Surrogate-model predictions for possibly hypothetical materials:

When a neutral V_Hf center in BaHf6O12 (P4/n, tetragonal) (Hf-rich) is calculated with ML-r2SCAN meta-GGA, the total moment difference (final − initial) is 0.00 μ_B.
We ran ML-r²SCAN+rVV10 on a neutral V_C center in C18H15ISn (P-1, triclinic) (C-rich) and found that its total moment difference (final − initial) is 0.00 μ_B.